Crystal, Method, Result
Y3TaO7(100) (C2221) covered by P(010) (Cmce), ML-r²SCAN+rVV10 with HSE06 band edges, valence band discontinuity ΔE_v (positive if higher in P) 1.90 eV
BaZnOS(010) (Cmcm) covered by Ba2ZnO3(001) (C2/c), ML-r²SCAN+rVV10 with HSE06 band edges, valence band discontinuity ΔE_v (positive if higher in Ba2ZnO3) -0.29 eV